Learned estimates of DFT results for real and hypothetical materials (not simulated directly):

When amorphous SiO2 with a HfSi metal gate is calculated with ML-r²SCAN (remark: a learned potential made the glass; this method failed a lab check), the Φm,eff is 3.9 eV.
When amorphous HfO2 with a Zr3Si metal gate is calculated with ML-r²SCAN (remark: a learned potential made the glass; this method failed a lab check), the Φm,eff is 3.5 eV.
When amorphous ZrO2 with an Au3Lu metal gate is calculated with ML-r²SCAN (remark: a learned potential made the glass; this method failed a lab check), the Φm,eff is 4.0 eV.
When amorphous ZrO2 with an YMg metal gate is calculated with ML-r²SCAN (remark: a learned potential made the glass; this method failed a lab check), the Φm,eff is 3.6 eV.
We ran ML-r²SCAN on amorphous HfSiO4 with a Sn3Ru metal gate (remark: a learned potential made the glass; this method failed a lab check) and found that its Φm,eff is 4.5 eV.
When amorphous ZrO2 with a largely disordered Ba3La metal gate is calculated with ML-r²SCAN (remark: a learned potential made the glass; this method failed a lab check), the Φm,eff is 3.5 eV.
We ran ML-r²SCAN on amorphous ZrO2 with a crystalline Sc metal gate (remark: a learned potential made the glass; this method failed a lab check) and found that its Φm,eff is 3.5 eV.
We ran ML-r²SCAN on amorphous HfSiO4 with a crystalline Ta3NbC4 metal gate, with 4.5 O/nm² at the interface (remark: a learned potential made the glass; this method failed a lab check) and found that its Φm,eff is 4.4 eV.